Estimates, from a fitted model

For each compound: ML-estimated thermal conductivity κ [W/(m K)]; ML-estimated formation energy [eV/atom]
PbBr4 (P21/c), 0.50, -0.57
Sr1.8La0.2RhO4, 1.6, -2.35
TmInBrClO2, 2.6, -2.54
Nb4GeTe4, 1.2, -0.53
Cu0.1Ag1.9Nb4O11, 1.6, -2.38
MgBiPt, 31, -0.52
Nb2PdS6, 13, -0.90
Fe2Bi2S3, 1.3, -0.38